These calculated values have been blurred a little, so none is exact

Compound; Space group; Case; Functional; Remark; Result
4H-silicon carbide; P63mc, hexagonal; As-vacancy pair (As_Si–V_C); approximate HSE06; -; (+2/+3) thermodynamic transition level above the valence band edge 1.14 eV
monoclinic ZrO2; P21/c; Ca on Zr's site next to Y on Zr's site; approximate HSE06; "the host may rearrange around Ca_Zr–Y_Zr(0); the host may rearrange around Ca_Zr(0)"; binding energy Eb for Ca_Zr[0] + Y_Zr[0] ⇌ (Ca_Zr–Y_Zr)[0] (positive if bound) 1.15 eV
diamond cubic silicon; Fd-3m, cubic; C-C pair (C_Si–C_i); approximate HSE06; -; binding energy Eb for C_Si[0] + C_i[-1] ⇌ (C_Si–C_i)[-1] (positive if bound) 1.65 eV
wurtzite beryllium oxide; P63mc, hexagonal; V_Be-mediated Mg_Be diffusion, q = -2; approximate r2SCAN; -; Em in the (0 0 1) plane 1.95 eV